Estimates, from a fitted model

compound | ML-estimated volume per atom [Å³ per atom]
LaV6Ge6, 15.8
KCdC3S3N3, 21
SrH7I2PO8, 13.0
NaSrPO4, 12.8
ScAs2H4PO7, 12.4
CrAgF6, 13.5
TcS4Ir4H6, 12.6
Lu2P6Se3SO20, 15.6
Rb2Ni2O(PO4)2, 14.7
K3LaBr6, 37
Ga5H4CF2, 13.2
CsLuCdIn6S12, 24
YH2C2ClF6, 14.2
ErFeAsO0.99F0.01, 15.5
SmSn5Si3, 24
MgNiBP2H3O10 (C2/c, No. 15), 9.4
HgNi3N, 11.6
FeH10C4I2N2, 12.9
Cs3CoF5, 22
TiCuO3, 11.0
LiH6Ba3BrN2, 16.9
RbMnFeF6, 15.0
SiRh2 (Pnma), 13.1
KAl9Ni2 (P6/mmm, No. 191), 17.8